| crystal | space group | system | theory | remark | result |
|---|---|---|---|---|---|
| SnO2(110) (P42/mnm) on PbTiO3(100) (P4mm) | - | - | ML-r2SCAN+rVV10 with HSE06 band edges | - | valence-band edge of SnO2 above that of PbTiO3 -1.49 eV |
| Nb3In on InGaP2(110) | - | - | ML-r2SCAN with HSE06 band edges | this method failed a lab check | φBn 0.80 eV |
| V(110)/ML SnO contact | - | - | ML-r2SCAN+rVV10 with HSE06 band edges | this method failed a lab check | φBn 1.65 eV |
| CdMgTeSe | R3m, rhombohedral | temperature: 300 | ML-r2SCAN meta-GGA | - | average lattice thermal conductivity κL at 300 K without isotope scattering (Boltzmann transport equation, r2SCAN) 7.5 W/(m·K) |
| Mg3Rb2Cl8 | C2/m, monoclinic | - | ML-r2SCAN meta-GGA | - | me* 0.43 m_e |
| Y0.5Bi0.5InO3/SrZr0.75Ti0.25O3 on PrScO3(001) | - | - | an ML model of a dielectric-dependent hybrid + spin-orbit coupling | this method failed a lab check | valence-band edge of Y0.5Bi0.5InO3 above that of SrZr0.75Ti0.25O3 1.11 eV |
| Ba3In2O6(001) (I4/mmm)/Ba2SnO4(001) (I4/mmm) junction | - | - | ML-r2SCAN+rVV10 | this method failed a lab check | work of interfacial separation 1.32 J/m² |
| NbCrN in contact with CdS(0001) | - | - | ML-r2SCAN with HSE06 band edges | this method failed a lab check | φBn -0.10 eV |